Machine-learning estimates, not calculations

estimated HSE06 predicts that a complex of substitutional P on the O sublattice and Ta at a Hf site in HfZrO4 in Pc (an ordered alloy) (remark: shallow levels aren't counted) has a +6/+4 level below the conduction band minimum of 3.66 eV. ML-HSE06 predicts that the Fe_i defect next to the Cu_Zn substitutional defect in zincite (ZnO) (remark: shallow levels aren't counted) has a charge transition level (+3/+2) below the conduction band minimum of 2.17 eV. surrogate HSE06 gives the Br_N-N_i complex in wurtzite AlN (remark: shallow levels aren't counted) a CBM-referenced depth of ε(+2/+1) of 4.88 eV. ML-predicted HSE06 gives the nearest-neighbour pair of the B_C substitutional defect and an interstitial Cr atom in C in Fd-3m (remark: shallow levels aren't counted) a depth of the 0/-1 level below the CBM of 0.26 eV. surrogate HSE06 predicts that a Co atom at an interstitial site next to a F atom at an interstitial site in silicon (remark: shallow levels aren't counted) has a +2/0 transition level relative to the CBM (downward) of 0.88 eV. surrogate HSE06 gives a Zr atom occupying a Si site beside a Sc atom occupying a Si site in alpha-quartz SiO2 in P3221 (remark: shallow levels aren't counted) a transition level below conduction band (+1/0) of 7.14 eV. ML-predicted HSE06 gives substitutional Ta on the W site immediately neighbouring substitutional Sr on the W site in bulk 2H-WSe2 (remark: shallow levels aren't counted) a E_C − ε(0/-1) of 1 eV. ML-HSE06 predicts that substitutional N on the O site paired with an interstitial F atom at nearest-neighbour distance in ferroelectric orthorhombic HfO2 (remark: shallow levels aren't counted) has a distance of the +2/0 level below the conduction band of 4.17 eV.